Machine-learning estimates, not calculations

surrogate r2SCAN+rVV10 predicts that tetragonal TiAl3(112) deposited on rhombohedral Fe2O3(01-12) (remark: this method failed a lab check: work of separation) has a work of separation of 2.33 J m-2. surrogate r2SCAN+rVV10 predicts that Pm-3n Nb3Te(111) on Fm-3m Cu(110) has a work of separation of 3.89 J m-2. surrogate r2SCAN+rVV10 gives Im-3m Li(100) on Fm-3m CaS(100) (remark: this method failed a lab check: work of separation) a work of separation of 0.59 J m-2. surrogate r2SCAN+rVV10 predicts that I4/mmm In(001) on P21/m TaS3(10-2) has a work of separation of 0.42 J m-2. surrogate r2SCAN+rVV10 gives cubic Ta3Al2C(100) deposited on orthorhombic Ag2BaSnS4(001) (remark: this method failed a lab check: work of separation) a work of separation of 2.4 J m-2. surrogate r2SCAN+rVV10 predicts that tetragonal Hf3Ge2(110) deposited on monoclinic HfS3(001) (remark: this method failed a lab check: work of separation) has a work of separation of 2.52 J m-2. surrogate r2SCAN+rVV10 gives hexagonal Tc(0001) deposited on monoclinic TaTe2(20-1) a work of separation of 1.67 J m-2. surrogate r2SCAN+rVV10 gives fcc Cu(100) deposited on orthorhombic CrB(010) a work of separation of 3.55 J m-2. surrogate r2SCAN+rVV10 predicts that tetragonal Sr2Nb5O9(001) deposited on tetragonal AgLaOS(001) (remark: this method failed a lab check: work of separation) has a work of separation of 1.47 J m-2. surrogate r2SCAN+rVV10 predicts that P63/mmc MoS2(0001) on P-3m1 Hf2N2S(0001) has a work of separation of 0.37 J m-2. surrogate r2SCAN+rVV10 gives monoclinic Pd5B2(201) deposited on trigonal Ta2C(10-10) a work of separation of 4.85 J m-2. surrogate r2SCAN+rVV10 predicts that hexagonal Cd(0001) deposited on trigonal Li2ZrF6(20-21) (remark: this method failed a lab check: work of separation) has a work of separation of 0.19 J m-2. surrogate r2SCAN+rVV10 predicts that monoclinic TiO(001) deposited on orthorhombic ScGe(010) has a work of separation of 1.57 J m-2. surrogate r2SCAN+rVV10 gives cubic LaMg2(111) deposited on TiSi2(010) [Fddd] a work of separation of 2.54 J m-2. surrogate r2SCAN+rVV10 predicts that orthorhombic ScGe(111) deposited on monoclinic Ni3Sn4(100) has a work of separation of 2.58 J m-2. surrogate r2SCAN+rVV10 predicts that P4/mmm CoPt(100) on Pnma Ru2Si(010) has a work of separation of 4.31 J m-2.